Machine-learning estimates, not calculations

| Formula | Theory | Remark | Work of separation [J/m^2] |
|---|---|---|---|
| Pm-3m Cu3Au (100)/P2/c indium tantalate (110) interface | estimated r²SCAN+rVV10 | this method failed a lab check: work of separation | 1.57 |
| Pmc21 ScAlN2(010) [wurtzite (10-10)] on Pca21 ZrO2(100) | estimated r²SCAN+rVV10 | - | 2.05 |